{"compound": "melt-quenched amorphous silicon strontium tantalum oxide (Sr/(Si+Sr+Ta) = 0.21, Ta/(Si+Sr+Ta) = 0.05)", "method": "ML-HSE06", "remark": "a learned potential made the glass", "predicted band gap E_g including band-tail states [eV]": 5.36}
{"compound": "interface of β-(AlxGa1−x)2O3 (x = 0.75) with β-Ga2O3, pseudomorphic on β-Ga2O3(001)", "method": "an ML model of a dielectric-dependent hybrid + SOC", "remark": "this method failed a lab check", "conduction band offset of the second layer with respect to the first layer [eV]": -1.27}
{"compound": "N1 Sc2 Ti1 W1", "space_group": "Pm-3m", "method": "ML-r2SCAN", "predicted energy gap [eV]": 0.00}
{"compound": "CoAuAs", "space_group": "P21/c", "method": "ML-r2SCAN", "free-carrier plasma frequency [eV]": 2.61}